Approximate values from a learned model for possibly hypothetical materials (not calculations):

## Hf3Sn on amorphous SiO2
ML-r2SCAN results
remark: a learned potential made the glass
work of separation with slabs frozen at the interface geometry: 1.32 J m-2